Calculated results with some random noise added

[approximate HSE] monoclinic HfO2 in P21/c, La on Hf's site next to La on Hf's site (remark: the host may rearrange around La_Hf–La_Hf(+1); a lower state of La_Hf–La_Hf(+1) may be missing; the host may rearrange around La_Hf–La_Hf(0)): (+/0) donor level above the valence band = 0.48 eV